Machine-learning estimates, not calculations

## cubic CeO2(111) covered by cubic Nb3Te(111)
ML-estimated r2SCAN+rVV10 results
remark: this method failed a lab check: work of separation
W_sep: 2.51 J/m2

## cubic InP(100) covered by cubic PbSe(100)
ML-estimated r2SCAN+rVV10 results
W_sep: 0.82 J/m2

## cubic ScNi2(111) covered by hexagonal YCu5(0001)
ML-estimated r2SCAN+rVV10 results
W_sep: 4.23 J/m2

## Fd-3m ZrMo2(110) on P63/mmc Ru(10-10)
ML-estimated r2SCAN+rVV10 results
W_sep: 5.26 J/m2

## rhombohedral RbLaO2(10-14) covered by rhombohedral Bi2GeTe4(0001)
ML-estimated r2SCAN+rVV10 results
W_sep: 0.39 J/m2

## monoclinic Sb2AsS2(20-1) covered by cubic Co2FeAl(100)
ML-estimated r2SCAN+rVV10 results
remark: this method failed a lab check: work of separation
W_sep: 2.26 J/m2

## hexagonal Hf(10-10) covered by monoclinic CoGe(100)
ML-estimated r2SCAN+rVV10 results
W_sep: 4.57 J/m2

## hexagonal TlInS2(0001) covered by cubic LiBr(100)
ML-estimated r2SCAN+rVV10 results
W_sep: 0.2 J/m2

## rhombohedral Bi2Se3(0001) covered by orthorhombic V3B4(112)
ML-estimated r2SCAN+rVV10 results
remark: this method failed a lab check: work of separation
W_sep: 1.13 J/m2

## hexagonal Si3N4(11-20) covered by tetragonal Ti2N(110)
ML-estimated r2SCAN+rVV10 results
remark: this method failed a lab check: work of separation
W_sep: 2.92 J/m2

## cubic TmTl(110) covered by cubic Al(110)
ML-estimated r2SCAN+rVV10 results
W_sep: 1.84 J/m2

## trigonal Nd2O3(0001) covered by rhombohedral SbI3(0001)
ML-estimated r2SCAN+rVV10 results
W_sep: 0.31 J/m2